These calculated values have been blurred a little, so none is exact.

System: H$_{i}$-B$_{Si}$ in zircon-type HfSiO$_4$; functional: approximate HSE; binding energy (positive if they attract) (between neutral defects): about 5.83 eV.
For Nb$_{Hf}$-La$_{Hf}$ in monoclinic HfO$_2$ (P2$_1$/c, monoclinic), we find the approximate HSE binding energy (positive if they attract) (between neutral defects) to be about 3.69 eV.
According to approximate HSE, the binding energy (positive if they attract) (between neutral defects) for Sn$_{Ga}$-Sc$_{Ga}$ in wurtzite GaN equals -0.60 eV.
If you need the binding energy (positive if they attract) (between neutral defects) for Y$_{Al}$-B$_{Al}$ in wurtzite AlN, approximate HSE gives about 0.6 eV.
Checked the approximate HSE binding energy (positive if they attract) (between neutral defects) for Si$_{Ga}$-Be$_{Ga}$ in wurtzite GaN and got 3.34 eV.
The short answer is that the approximate HSE binding energy (positive if they attract) (between neutral defects) for Zn$_{Al}$-C$_{N}$ in 2H-AlN is 0.90 eV.
For a vacancy of Ti next to interstitial H in rutile TiO2 (P42/mnm) (remark: sensitive to the host's soft mode; the host may rearrange around v_Ti–H_i(0); the host may rearrange around v_Ti(0)), we find the approximate HSE binding energy (positive if they attract) (between neutral defects) to be 2.3 eV.
For the binding energy (positive if they attract) (between neutral defects) of Sn on In's site next to Zn on Ga's site in CuAu-I ordered InGaAs2 (P-4m2, an ordered alloy), approximate HSE yields about 0.8 eV.
According to approximate HSE, the binding energy (positive if they attract) (between neutral defects) for Ga$_{Al}$-Ga$_{Al}$ in wurtzite AlN (P6$_3$mc, hexagonal) equals -0.2 eV.
In this work, the binding energy (positive if they attract) (between neutral defects) for F$_{i}$-C$_{O}$ in m-ZrO$_2$ (remark: C_O–F_i(0) can rearrange into a lower defect; the host may rearrange around C_O–F_i(0); C_O–F_i can rearrange into a lower defect; the host may rearrange around F_i(0); F_i can rearrange into a lower defect) at the approximate HSE level is 3.58 eV.
The approximate HSE value of the binding energy (positive if they attract) (between neutral defects) for Ga on Zn's site next to Li on Zn's site in wurtzite ZnO (P63mc) (remark: a level of Li_Zn(0) may be missing; Li_Zn probably holds its hole too weakly here) is about 3.05 eV.
The table lists the approximate HSE binding energy (positive if they attract) (between neutral defects) for H$_{i}$-As$_{Te}$ in zinc blende CdTe as about 2.97 eV.
Using approximate HSE, we find that the binding energy (positive if they attract) (between neutral defects) for Ga$_{i}$-Cd$_{Ga}$ in wurtzite GaN is 3.8 eV.
In this work, the binding energy (positive if they attract) (between neutral defects) for V$_{Mg}$-Al$_{Mg}$ in magnesium oxide (MgO) (Fm$\bar{3}$m, cubic) at the approximate HSE level is about 5.63 eV.
We report the approximate HSE binding energy (positive if they attract) (between neutral defects) for Ti$_{Hf}$-La$_{Hf}$ in ordered Hf$_{0.5}$Zr$_{0.5}$O$_2$ (Pc, monoclinic, ordered mixed crystal) as about 0.85 eV.
